Within ML-r2SCAN+rVV10, LiH(100) [Fm-3m]/ZnO(10-10) [P63mc] (remark: this method failed a lab check) is found to have a separation work of 1.21 J m⁻².
Within ML-r2SCAN+U, the (2-1-13) surface plane of dolomite-type CaSn(BO3)2 is found to have a surface energy per unit area of 1.05 J m⁻².
CsCeCuHgF8 (P-1, No. 2) was studied in ML-r2SCAN+U, where its predicted bandgap equals 1.08 eV.
Within ML-HSE06, the (2-1-12) surface plane of RbNiFeF6 (P312, No. 149) (from the bulk band edges) is found to have an E_vac − E_VBM of 8.35 eV.